Estimated by a model fitted to DFT

Compound & Symmetry & System & Method & Remark & Result \\
\hline
baddeleyite-type HfO$_2$ & - & $\mathrm{Co_{i}}$-$\mathrm{F_{i}}$ & ML-predicted HSE06 & shallow levels aren't counted & (+2/+1) level relative to the valence band maximum 1.65 eV \\
alpha-Al$_2$O$_3$ & R$\bar{3}$c & $\mathrm{C_{O}}$-$\mathrm{F_{i}}$ & ML-predicted HSE06 & shallow levels aren't counted & (+2/+1) level relative to the valence band maximum 2.55 eV \\
baddeleyite (ZrO$_2$) & - & $\mathrm{La_{Zr}}$-$\mathrm{V_{Zr}}$ & ML-HSE06 & shallow levels aren't counted & (−3/−5) level relative to the valence band maximum 2.4 eV \\
zinc blende Si$_{0.5}$Ge$_{0.5}$ & - & $\mathrm{B_{Si}}$-$\mathrm{O_{Si}}$, compositionally ordered alloy & ML-HSE06 & shallow levels aren't counted & (0/−1) level relative to the valence band maximum 0.67 eV \\
wurtzite GaN & P6$_3$mc & $\mathrm{Ge_{Ga}}$-$\mathrm{W_{Ga}}$ & ML-predicted HSE06 & shallow levels aren't counted & (+3/+2) level relative to the valence band maximum 1.42 eV \\
wurtzite ZnO & P6$_3$mc & $\mathrm{Cl_{O}}$-$\mathrm{N_{i}}$ & ML-HSE06 & shallow levels aren't counted & (+1/0) level relative to the valence band maximum 0.89 eV \\
fluorite CaF$_2$ & - & $\mathrm{Al_{Ca}}$-$\mathrm{V_{Ca}}$ & surrogate HSE06 & shallow levels aren't counted & (+2/+1) level relative to the valence band maximum 0.77 eV \\